Rough figures, taken from calculations and perturbed at random.

The table lists the approximate r2SCAN+rVV10 with HSE06 band edges hole barrier from the lower sheet into the upper for InOBr on CH (remark: this method failed a lab check: barrier for holes) as 2.92 eV.
What does approximate r2SCAN+rVV10 with HSE06 band edges give for the hole barrier from the lower sheet into the upper of the 2D heterostructure CF/MoTe2 (remark: this method failed a lab check: barrier for holes)? about 3.3 eV.
Our approximate r2SCAN+rVV10 with HSE06 band edges estimate of the hole barrier from the lower sheet into the upper for SiH on HfNBr (remark: this method failed a lab check: barrier for holes) is about -1.08 eV.
Estimated hole barrier from the lower sheet into the upper for the 2D heterostructure HfSe3/PtO2 (remark: this method failed a lab check: barrier for holes) (approximate r2SCAN+rVV10 with HSE06 band edges): about -2.64 eV.
Within the approximate r2SCAN+rVV10 with HSE06 band edges approximation, the hole barrier from the lower sheet into the upper for the 2D heterostructure MoxW1−xTe2 (x = 0.5)/WSTe (remark: this method failed a lab check: barrier for holes) takes the value about -0.2 eV.
Checked the approximate r2SCAN+rVV10 with HSE06 band edges hole barrier from the lower sheet into the upper for the 2D heterostructure ZrSSe/MoSi2N4 (remark: this method failed a lab check: barrier for holes) and got 0.32 eV.
Property: hole barrier from the lower sheet into the upper; system: the 2D heterostructure PtTeS/HfSe2 (remark: this method failed a lab check: barrier for holes); approximate r2SCAN+rVV10 with HSE06 band edges value: 0.75 eV.
System: PbFI on WTe2 (remark: this method failed a lab check: barrier for holes); functional: approximate r2SCAN+rVV10 with HSE06 band edges; hole barrier from the lower sheet into the upper: about 1.81 eV.
System: the 2D heterostructure MoxW1−xS2 (x = 0.5)/HfSeS (remark: this method failed a lab check: barrier for holes); functional: approximate r2SCAN+rVV10 with HSE06 band edges; hole barrier from the lower sheet into the upper: -0.3 eV.
The approximate r2SCAN+rVV10 with HSE06 band edges functional places the hole barrier from the lower sheet into the upper for the 2D heterostructure PtSeS/WSi2N4 (remark: this method failed a lab check: barrier for holes) at 1.27 eV.
Going by approximate r2SCAN+rVV10 with HSE06 band edges, the hole barrier from the lower sheet into the upper for the 2D heterostructure PtS2/WS2 (remark: this method failed a lab check: barrier for holes) should be 1.06 eV.
If you need the hole barrier from the lower sheet into the upper for the 2D heterostructure ScOBr/MoSe2 (remark: this method failed a lab check: barrier for holes), approximate r2SCAN+rVV10 with HSE06 band edges gives 2.4 eV.
In this work, the hole barrier from the lower sheet into the upper for Sb2Te2Se on ZrNBr (remark: this method failed a lab check: barrier for holes) at the approximate r2SCAN+rVV10 with HSE06 band edges level is -1.67 eV.
Note that the approximate r2SCAN+rVV10 with HSE06 band edges hole barrier from the lower sheet into the upper for the 2D heterostructure MoSSe/MoxW1−xTe2 (x = 0.25) (remark: this method failed a lab check: barrier for holes) is about 0.8 eV.
Based on approximate r2SCAN+rVV10 with HSE06 band edges, the hole barrier from the lower sheet into the upper for InOBr on MgCl2 (remark: this method failed a lab check: barrier for holes) is estimated at -0.80 eV.
Based on approximate r2SCAN+rVV10 with HSE06 band edges, the hole barrier from the lower sheet into the upper for the 2D heterostructure GaSe/GaS (remark: this method failed a lab check: barrier for holes) is estimated at about -0.65 eV.
With exchange and correlation described by approximate r2SCAN+rVV10 with HSE06 band edges, the hole barrier from the lower sheet into the upper for the 2D heterostructure BiTeBr/BiOBr (remark: this method failed a lab check: barrier for holes) is -1.12 eV.
